# ML estimates for materials that may not exist (not calculations)

crystal, symmetry, case, method, migration barrier [eV]
YBi3H4S4O20, P2_1/c, "migration of the sulfur vacancy, ion charge: 2, path: the easiest", ML-HSE06 on a learned potential's paths, 2.08
Sc4Bi3Sb, Pm-3m, "Sc_i migration, path: the easiest", ML-r2SCAN+rVV10 on a learned potential's paths, 0.91
Sb2Te3, R-3m, "Te migration by the vacancy mechanism, charge: -2, path: the easiest", ML-r2SCAN+rVV10 on a learned potential's paths, 0.83
Ni3Re, Pmmn, "Ni_i migration, path: the easiest", ML-r2SCAN on a learned potential's paths, 0.47
Cu2(PO4)F, C2/c, "F_i migration, ion charge: -1, path: the easiest", ML-r2SCAN on a learned potential's paths, 0.03
ErNiAl4, Cmcm, "Al_i migration, path: the easiest", ML-r2SCAN on a learned potential's paths, 0.30
Bi2Te3, Pnma, "Te migration by the vacancy mechanism, charge: -2, path: the easiest", ML-r2SCAN+rVV10 on a learned potential's paths, 0.75
BaO (barium oxide), Fm-3m, "Ba_i migration, ion charge: 2, path: the easiest", ML-HSE06 on a learned potential's paths, 0.21
CdBSbS, R3m, "migration of the cadmium vacancy, ion charge: 2, path: the easiest", ML-HSE06 on a learned potential's paths, 0.73
Pr(HF)(GaF4)2F, P2_1/m, "H_i migration, ion charge: 1, path: the easiest", ML-r2SCAN on a learned potential's paths, 0.41
TlBaO3, Imma, "migration of the oxygen vacancy, path: the easiest", ML-r2SCAN on a learned potential's paths, 0.63
Ge3Bi2TeO8, C2221, "Bi migration by the vacancy mechanism, charge: 3, path: the easiest", ML-r2SCAN on a learned potential's paths, 1.72
Ca3Fe2Si3O12, Ia-3d, "O migration by the vacancy mechanism, charge: 2, path: the easiest", ML-HSE06 on a learned potential's paths, 0.93
Ca3Si2Ge2, Immm, "Ca_i migration, path: the easiest", ML-r2SCAN on a learned potential's paths, 0.29
Ge2HfS4, I4/mmm, "migration of the sulfur vacancy, ion charge: -2, path: the easiest", ML-r2SCAN+rVV10 on a learned potential's paths, 0.72
Al6AgAu3, Cmce, "Al_i migration, path: the easiest", ML-r2SCAN on a learned potential's paths, 0.66
Mg2Ti7O16, R-3, "migration of the magnesium vacancy, ion charge: 2, path: the easiest", ML-HSE06 on a learned potential's paths, 1.14
Mg3CdTe4, P-43m, "Mg migration by the vacancy mechanism, charge: 2, path: the easiest", ML-HSE06 on a learned potential's paths, 0.82
LiAlO2, R-3m, "Li migration by the vacancy mechanism, charge: 1, path: the easiest", ML-r2SCAN on a learned potential's paths, 0.72
MgSnAs2, I-42d, "Mg migration by the vacancy mechanism, charge: 2, path: the easiest", ML-HSE06 on a learned potential's paths, 1.02
SrPdGeO5, P-1, "Sr_i migration, ion charge: 2, path: the easiest", ML-r2SCAN on a learned potential's paths, 1.03
HfGe, Pnma, "Ge migration by the interstitial mechanism, path: the easiest", ML-r2SCAN on a learned potential's paths, 0.50
CsTaNiS3, P21/m, "S migration by the vacancy mechanism, path: the easiest", ML-r2SCAN on a learned potential's paths, 1.30
Cu3Ag6BP3S13, C2, "migration of the copper vacancy, ion charge: 3, path: the easiest", ML-r2SCAN on a learned potential's paths, 0.74